Task: estimate the ML-r2SCAN+rVV10 with HSE06 band edges result for a Se_{As} center in monoclinic As14 Ra3 in P21/c (growth conditions most conducive to defect formation) (remark: further charges may be stable).
Answer: formation energy with the Fermi level at midgap 1.5 eV

Task: estimate the ML-r2SCAN with HSE06 band edges result for Y on Ra's site in RaYF5 in C2/c (in the growth that favours it most) (remark: further charges may be stable).
Answer: formation energy with the Fermi level at midgap -2.0 eV

Q: What does ML-r2SCAN with HSE06 band edges give for a H_{i} center in cubic O6 Sc3 Y1 in Ia-3 (growth conditions most conducive to defect formation) (remark: further charges may be stable)?
A: The formation energy with the Fermi level at midgap is 0.9 eV.

Q: What does an ML model of the study of a defect (r2SCAN, against HSE06's band edges) give for a Rb_{i} center in cubic ordered In0.125Ga0.875As in F-43m (remark: further charges may be stable)?
A: The energy of formation of the defect with the Fermi energy at the gap centre, in the growth limit that favours it is 4.5 eV.